Crystal, Space group, Method, Static permittivity
Li4Ca3CeY3PbSe12, R-3m, ML-r²SCAN and r²SCAN+rVV10, 16.8
Ca2AlMoO6, P21/c, ML-r²SCAN+U and HSE06, 22.5
Ho3NbO7, Pnma, ML-r²SCAN, 30.2
Zn2BPN4, I-4, ML-r²SCAN, 10.3
Mg4W2O9, C2/c, ML-r²SCAN+U and HSE06, 13.3
LiGe2P3, Cmc21, ML-r²SCAN, 11.5
Rb2RuBrCl5, I4mm, ML-r²SCAN+rVV10 and HSE06, 6.01
Bi2FeAlO6, Pc, "ML-r²SCAN+U, with HSE06's ε∞", 43.7
Li2SeO4, R-3, ML-r²SCAN, 4.84
Ba12MgAl18PdSe3O39, I-43m, ML-r²SCAN, 10.7
C4H4CuN3O3, Pnma, ML-r²SCAN, 5.17
MgHfN2, Pnma, ML-r²SCAN, 18.5
YInAl2O6, Pmn21, ML-r²SCAN, 17.0
Mn7MoOF21, C2/c, ML-r²SCAN+U and HSE06, 7.8
Ag2GeBi2WO9, P-1, ML-r²SCAN and HSE06, 32.1
Ba5CaAl2O8F2, Fmm2, ML-r²SCAN, 18.1
Cs2KAgF6, Fm-3m, ML-r²SCAN and HSE06, 6.6
AlAg2BSe4, P-1, ML-r²SCAN, 9.7
Tm2MoO6, P42/mnm, ML-r²SCAN, 34.7
Bi12GeO20, I23, ML-r²SCAN, 44.7
Sr5(PO4)3Br, P63/m, ML-r²SCAN, 9.5
CrTi2V2O8, Pc, ML-PBEsol+U, 27.5
Be6GaGe10Te4As7, P-1, ML-r²SCAN, 13.5
MnSiS3, P21/c, ML-r²SCAN and r²SCAN+rVV10, 8.6